Q: What does ML-r²SCAN+rVV10 give for the (101) face of Cs$_{3}$InBi$_{2}$ in Ibam, no. 72?
A: The ionization potential is 2.49 eV.

Q: What does ML-r²SCAN give for the (01-12) face of NaLuO$_{2}$ in R-3m, no. 166?
A: The ionization potential is 4.56 eV.

Task: estimate the ML-r²SCAN result for the (100) surface of TlPO2 in Pbcm.
Answer: ionization potential 5.39 eV

Q: What does ML-r²SCAN give for the (100) face of Li$_{6}$WN$_{4}$ in P4$_{2}$/nmc, no. 137?
A: The ionization potential is 3.82 eV.

Task: estimate the ML-r²SCAN+rVV10 result for the (11-20) surface of K3AgSe2 in R-3c.
Answer: ionization potential 3.27 eV

Q: What does ML-r²SCAN+rVV10 give for the (0001) surface of TlCu3O2 in P-3m1?
A: The ionization potential is 4.51 eV.

Task: estimate the ML-r²SCAN+rVV10 result for the (011) face of Ga$_{3}$AlTeSe$_{3}$ in P1, no. 1.
Answer: ionization potential 5.55 eV

Task: estimate the ML-r²SCAN result for the (001) surface of Ba3Zn2O5 in P4/mmm.
Answer: ionization potential 2.56 eV